{"formula": "ordered Hf0.125Zr0.875O2", "sg": "P1", "xc": "ML-DFT (r2SCAN)", "formation enthalpy [eV/atom]": -3.74}
{"formula": "FrH7K2Mg2", "sg": "I4/mmm", "xc": "ML-DFT (r2SCAN)", "formation enthalpy [eV/atom]": -0.33}
{"formula": "Ag2Se3Sn", "sg": "Imm2", "xc": "ML-r2SCAN+rVV10", "formation enthalpy [eV/atom]": -0.23}
{"formula": "C2LiO6Yb", "sg": "C2/c", "xc": "ML-DFT (r2SCAN)", "formation enthalpy [eV/atom]": -2.19}
{"formula": "Ga3Ge2RhSc3", "sg": "P-62m", "xc": "ML-r2SCAN+rVV10", "formation enthalpy [eV/atom]": -0.87}
{"formula": "Ag2Ir10Ni3Pt5", "sg": "R3m", "xc": "ML-DFT (r2SCAN)", "formation enthalpy [eV/atom]": 0.03}
{"formula": "Bi2RaRb2Sr", "sg": "P-4m2", "xc": "ML-r2SCAN+rVV10", "formation enthalpy [eV/atom]": -0.84}
{"formula": "AgCaHS", "sg": "R-3m", "xc": "ML-r2SCAN+rVV10", "formation enthalpy [eV/atom]": -1.00}